Within ML-HSE06 + SOC, In0.0625Ga0.9375P0.1875Sb0.8125/CdSe on InAs0.9375Sb0.0625(001) (remark: this method failed a lab check) is found to have a barrier height for electrons going from In0.0625Ga0.9375P0.1875Sb0.8125 to CdSe of -0.4 eV.
Within ML-HSE06 + SOC, the Cd0.0625Mg0.9375Se0.75Te0.25/Al0.3125Ga0.6875As0.875P0.125 heterojunction on GaAs(001) (remark: this method failed a lab check) is found to have a barrier height for electrons going from Cd0.0625Mg0.9375Se0.75Te0.25 to Al0.3125Ga0.6875As0.875P0.125 of 0.1 eV.
Within ML-HSE06 + SOC, the In0.5625Ga0.4375As0.5625P0.4375/InxAl1−xP (x = 0.8125) heterojunction on InP(001) (remark: this method failed a lab check) is found to have a barrier height for electrons going from In0.5625Ga0.4375As0.5625P0.4375 to In0.8125Al0.1875P of 0.4 eV.
Within ML-HSE06 + SOC, the Al0.25Ga0.75As0.0625Sb0.9375/Zn0.4375Cd0.5625S0.5625Se0.0625Te0.375 heterojunction on GaSb(001) (remark: this method failed a lab check) is found to have a barrier height for electrons going from Al0.25Ga0.75As0.0625Sb0.9375 to Zn0.4375Cd0.5625S0.5625Se0.0625Te0.375 of -0.4 eV.
Within ML-HSE06 + SOC, the InxGa1−xP (x = 0.75)/ZnxMg1−xSe (x = 0.875) heterojunction on GaAs0.375P0.625(001) (remark: this method failed a lab check) is found to have a barrier height for electrons going from In0.75Ga0.25P to Zn0.875Mg0.125Se of 0.2 eV.
the InxGa1−xAs (x = 0.6875)/ZnS1−xTex (x = 0.6875) heterojunction on InAs(001) was studied in ML-HSE06 + SOC (remark: this method failed a lab check), where its barrier height for electrons going from In0.6875Ga0.3125As to ZnS0.3125Te0.6875 equals 1.1 eV.
the InAs/Zn0.75Mg0.25S0.4375Te0.5625 heterojunction on InP(001) was studied in ML-HSE06 + SOC (remark: this method failed a lab check), where its barrier height for electrons going from InAs to Zn0.75Mg0.25S0.4375Te0.5625 equals 1.2 eV.
the HgxCd1−xSe (x = 0.1875)/GaP heterojunction on GaSb(110) was studied in ML-HSE06 + SOC (remark: this method failed a lab check), where its barrier height for electrons going from Hg0.1875Cd0.8125Se to GaP equals 0.1 eV.
the In0.6875Al0.3125As0.6875Sb0.3125/InxAl1−xAs (x = 0.5625) heterojunction on InP(001) was studied in ML-HSE06 + SOC (remark: this method failed a lab check), where its barrier height for electrons going from In0.6875Al0.3125As0.6875Sb0.3125 to In0.5625Al0.4375As equals 0.1 eV.
Ge/In0.5Al0.5As0.75P0.25 on InP(001) was studied in ML-HSE06 + SOC (remark: this method failed a lab check), where its barrier height for electrons going from Ge to In0.5Al0.5As0.75P0.25 equals 0.5 eV.
Within ML-HSE06 + SOC, In0.875Ga0.125As0.75Sb0.25/In0.25Ga0.75As on GaSb(001) (remark: this method failed a lab check) is found to have a barrier height for electrons going from In0.875Ga0.125As0.75Sb0.25 to In0.25Ga0.75As of 0.0 eV.
Within ML-HSE06 + SOC, Al0.625Ga0.375As0.3125P0.6875/ZnS0.1875Se0.8125 on GaAs(001) (remark: this method failed a lab check) is found to have a barrier height for electrons going from Al0.625Ga0.375As0.3125P0.6875 to ZnS0.1875Se0.8125 of 0.0 eV.
Cd0.125Mg0.875Se/In0.3125Al0.6875As0.8125Sb0.1875 on In0.75Al0.25As(001) was studied in ML-HSE06 + SOC (remark: this method failed a lab check), where its barrier height for electrons going from Cd0.125Mg0.875Se to In0.3125Al0.6875As0.8125Sb0.1875 equals -0.1 eV.
the Ge1−xSnx (x = 0.03125)/Al0.0625Ga0.9375As0.75P0.25 heterojunction on GaAs(001) was studied in ML-HSE06 + SOC (remark: this method failed a lab check), where its barrier height for electrons going from Ge0.96875Sn0.03125 to Al0.0625Ga0.9375As0.75P0.25 equals 0.2 eV.
Within ML-HSE06 + SOC, the ZnxCd1−xSe (x = 0.25)/Zn0.3125Cd0.1875Mg0.5Se0.75Te0.25 heterojunction on GaAs(001) (remark: this method failed a lab check) is found to have a barrier height for electrons going from Zn0.25Cd0.75Se to Zn0.3125Cd0.1875Mg0.5Se0.75Te0.25 of 0.8 eV.
Within ML-HSE06 + SOC, the InAs1−xPx (x = 0.5)/In0.1875Al0.75Ga0.0625As0.8125Sb0.1875 heterojunction on InAs(110) (remark: this method failed a lab check) is found to have a barrier height for electrons going from InAs0.5P0.5 to In0.1875Al0.75Ga0.0625As0.8125Sb0.1875 of 0.6 eV.